These calculated values have been blurred a little, so none is exact.

Using approximate DFT-r2SCAN, we find that the E$_{seg}$ (relative to bulk GaAs) for magnesium substituted for gallium or indium at the interface between In$_{0.25}$Ga$_{0.75}$As and the GaAs(001) substrate (1.56×10¹⁴/cm²) is about -0.19 eV.
In the approximate DFT-HSE06 description of gallium replacing germanium or silicon at the interface between the Ge layer and the Si$_{0.25}$Ge$_{0.75}$(001) substrate (1.59×10¹⁴/cm²) (remark: the alloy is an ordered stand-in), the E$_{seg}$ (relative to bulk Si$_{0.25}$Ge$_{0.75}$) is about -0.03 eV.
For a system consisting of substitutional C on Ge or Si sites at the Si$_{0.75}$Ge$_{0.25}$/Si(001) interface (1.69×10¹⁴/cm²) (remark: the alloy is an ordered stand-in), the approximate DFT-r2SCAN E$_{seg}$ (relative to bulk Si$_{0.75}$Ge$_{0.25}$) is about -0.10 eV.
For bismuth substituted for arsenic or phosphorus at the interface between In$_{0.5}$Ga$_{0.5}$As and the InP(001) substrate (1.43×10¹⁴/cm²), we find the approximate DFT-HSE06 E$_{seg}$ (relative to bulk InP) to be about -0.07 eV.
The predicted E$_{seg}$ (relative to bulk GaSb) for B in place of Ga at the interface of InAs on GaSb(001) (1.33×10¹⁴ per cm²), using approximate DFT-r2SCAN, is about -0.1 eV.
We consider Bi_N at the In$_{0.25}$Ga$_{0.75}$N/GaN(0001) interface (2.85×10¹⁴/cm²), for which the approximate DFT-r2SCAN E$_{seg}$ (relative to bulk In$_{0.25}$Ga$_{0.75}$N) is about -0.08 eV.
For silicon substituted for aluminum or gallium at the interface between AlN and the GaN(0001) substrate (2.85×10¹⁴/cm²), the E$_{seg}$ (relative to bulk GaN) expected from approximate DFT-r2SCAN is 0.24 eV.
The approximate DFT-r2SCAN prediction for the solute segregation energy ΔE$_{seg}$ referenced to a bulk-like site in Ge of Sb substituting for Ge or Si at the interface between Si$_{0.5}$Ge$_{0.5}$ and the Ge(001) substrate (1.55×10¹⁴/cm²) (remark: the alloy is an ordered stand-in) is about -0.10 eV.
Based on approximate DFT-r2SCAN, the E$_{seg}$ (relative to bulk GaAs) for scandium substituted for aluminum or gallium at the interface between Al$_{0.25}$Ga$_{0.75}$As and the GaAs(001) substrate (1.56×10¹⁴/cm²) is estimated at -0.08 eV.
Using approximate DFT-r2SCAN, we find that the E$_{seg}$ (relative to bulk Si$_{0.75}$Ge$_{0.25}$) for N in place of Ge or Si at the interface of Si0.75Ge0.25 on Si(001) (1.69×10¹⁴ per cm²) (remark: another sort of site lies lower; the alloy is an ordered stand-in; a nearly equal site gives another shift) is about -0.02 eV.
Modelling B in place of Ge or Si at the interface of Si0.5Ge0.5 on Si(110) (1.19×10¹⁴ per cm²) (remark: the alloy is an ordered stand-in) with approximate DFT-r2SCAN, one finds that the solute segregation energy ΔE$_{seg}$ referenced to a bulk-like site in Si is about -0.15 eV.
Approximate DFT-r2SCAN puts the E$_{seg}$ (relative to bulk GaAs) for P_As at the AlAs/GaAs(001) interface (1.56×10¹⁴/cm²) at about -0.1 eV.
For aluminum replacing germanium or silicon at the interface between the Ge layer and the Si$_{0.25}$Ge$_{0.75}$(001) substrate (0.79×10¹⁴/cm²) (remark: the alloy is an ordered stand-in), approximate DFT-r2SCAN gives the solute segregation energy ΔE$_{seg}$ referenced to a bulk-like site in Ge as about 0.0 eV.
When Ge in place of Ga or In at the interface of In0.25Ga0.75As on GaAs(001) (0.78×10¹⁴ per cm²) is treated with approximate DFT-r2SCAN, the E$_{seg}$ (relative to bulk In$_{0.25}$Ga$_{0.75}$As) is 0.06 eV.
We consider Cu in an interfacial interstitial site of the Si-on-Si$_{0.75}$Ge$_{0.25}$(001) heterostructure (0.83×10¹⁴/cm²) (remark: the alloy is an ordered stand-in), for which the approximate DFT-r2SCAN solute segregation energy ΔE$_{seg}$ referenced to a bulk-like site in Si is about -0.03 eV.
At the approximate DFT-HSE06 level, the solute segregation energy ΔE$_{seg}$ referenced to a bulk-like site in Si for S substituting for Ge or Si at the Si/Si$_{0.75}$Ge$_{0.25}$(001) interface (1.66×10¹⁴/cm²) (remark: the alloy is an ordered stand-in) is -0.1 eV.
For the E$_{seg}$ (relative to bulk In$_{0.5}$Ga$_{0.5}$As) of N_As at the In$_{0.5}$Al$_{0.5}$As/In$_{0.5}$Ga$_{0.5}$As(001) interface (0.72×10¹⁴/cm²), approximate DFT-r2SCAN yields about -0.71 eV.
